The (211) surface of LaPd4Ni2 (P42/mnm) was studied in an ML model of the study of adsorption in HSE06 (starting from r2SCAN's structures), where its ΔE_ads(NH3) at the HSE06 level equals -0.9 eV.

SrGaSn5 (P1) was studied in ML-DFT (PBEsol), where its ρ(300 K) equals 50 micro-ohm cm.

Within ML-r2SCAN+rVV10, I41md TaAs(001) on Pm-3m TbHg(100), fit 4 (remark: this method failed a lab check) is found to have a work of separation per unit area of 3.7 J/m2.

P4/nmm LaSF(001) contacted by I4/mmm Hf3Te2(001), fit 2 was studied in ML-r2SCAN+rVV10 with HSE06 band edges (remark: this method failed a lab check), where its E_c − E_F at the interface equals 0.0 eV.

Sr5Se4S (Immm) (at 300 kelvin) was studied in ML-r2SCAN+rVV10, where its monoisotopic lattice thermal conductivity equals 10 W m-1 K-1.

MnN2Br2 (C2/m) was studied in ML-r2SCAN+rVV10, where its electron effective mass m* equals 4 m_e.

Within ML-DFT (r2SCAN), Ca5Ga2Si2N8 (Pbcn) is found to have a high-frequency dielectric constant of 5.1.

FrCrF4 (Immm) was studied in ML-hybrid DFT (HSE06), where its high-frequency dielectric constant equals 2.4.

Sr3ZnGa (Cmcm) was studied in ML-DFT (r2SCAN), where its shear modulus equals 16 GPa.

Within ML-r2SCANh, KDyO2 (R-3m) (remark: without LO-TO splitting) is found to have an ω_max(Γ) of 486 cm-1.

Within ML-DFT (r2SCAN), the Sr2ZnO2Br2(2 1 1) surface (I4/mmm) is found to have an ionization potential of 4.7 eV.

Within ML-DFT (r2SCAN), a dilute Ru solute in Pd (Fm-3m) is found to have a solution enthalpy referenced to the pure solute element of 0.5 eV.

Within ML-HSE06 with spin–orbit coupling, an In0.5Al0.1875Ga0.3125As/Al0.8125In0.1875As heterostructure on a (001) InAs substrate (remark: this method failed a lab check) is found to have a conduction band step from In0.5Al0.1875Ga0.3125As to In0.1875Al0.8125As of 0.6 eV.

Within ML-r2SCAN+rVV10, a-SiO2-GeO2 (41 mol% GeO2, balance SiO2) (remark: a learned potential made the glass) is found to have a formation energy per atom of -2.5 eV per atom.

Within ML-r2SCAN+rVV10, a-P2O5-TiO2-Bi2O3 (37.3 mol% P2O5 and 11.9 mol% Bi2O3, balance TiO2) (remark: a learned potential made the glass) is found to have an E of 63 GPa.

Within ML-DFT (r2SCAN), ZrBi2Pd6Pt3 (I4/mmm) is found to have a K_0 of 144 GPa.

a GaAs/Al0.625In0.375P heterostructure on a (001) GaAs0.75P0.25 substrate was studied in ML-HSE06 with spin–orbit coupling (remark: this method failed a lab check), where its conduction band step from GaAs to In0.375Al0.625P equals 0.0 eV.

the Be2InPN4(3 1 0) surface (I-4) was studied in ML-DFT (r2SCAN), where its ionization potential equals 5.2 eV.

Sc2RhAl2 (P4/mbm) was studied in ML-DFT (r2SCAN), where its predicted E_g equals 0.0 eV.

TlTiVO5 (P212121) was studied in ML-hybrid DFT (HSE06) (remark: without LO-TO splitting), where its ω_max(Γ) equals 1010 cm-1.

Within ML-DFT (r2SCAN), a Vac_Ge⁰ center in Sn2Ge (C2/m) (germanium-rich environment) is found to have an E_form of 1.7 eV.

Within ML-DFT (r2SCAN), Sc2MgC (R-3m) is found to have a predicted E_g of 0.0 eV.

Within ML-r2SCAN, quasi-harmonic to first order, Na3Pt2Be13 (P-3m1) is found to have a mean linear thermal expansion coefficient at 300 K from r2SCAN of 15 ppm/K.

Within ML-r2SCAN+rVV10 with HSE06 band edges, α-In2Se3 monolayer (octahedral In down) contacted by TaN(100) (remark: this method failed a lab check) is found to have an E_c − E_F at the interface of -0.3 eV.